Output of a DFT surrogate for known or invented materials (not calculations):

| compound | symmetry | theory | K_0 [GPa] |
|---|---|---|---|
| rhombohedral LiFe₂Rh₃O₈ | R3m, no. 160 | ML-r2SCAN+U | 175 |
| triclinic C₆H₁₀Cl₂Te₂O | P-1, no. 2 | ML-r2SCAN+rVV10 | 11.9 |
| monoclinic MoPd₂ | P2/m, no. 10 | ML-DFT (r2SCAN) | 224 |
| cubic Ba₃Sr₆GaPdAu₃ | Fm-3m, no. 225 | ML-DFT (r2SCAN) | 24.9 |
| tetragonal Sr₉Ta₄Ti₁₆N₃₁ | P4/nmm, no. 129 | ML-DFT (r2SCAN) | 178 |
| hexagonal CoNi₂ | P6₃/mmc, no. 194 | ML-DFT (r2SCAN) | 220 |
| BaMgSc2N5 | Cmme | ML-DFT-PBEsol | 107 |
| Nd3NbO7 | C2/c | ML-DFT (r2SCAN) | 138 |
| VAlZn4 | P-6m2 | ML-DFT (r2SCAN) | 103 |
| orthorhombic Cd₇Ga₃Sc₃S₇ | Pmm2, no. 25 | ML-DFT (r2SCAN) | 54 |
| rhombohedral Zn₁₀InGaCu₆As₆ | R-3m, no. 166 | ML-r2SCAN+rVV10 | 85 |
| Ti3IrN6 | Cmc21 | ML-DFT (r2SCAN) | 216 |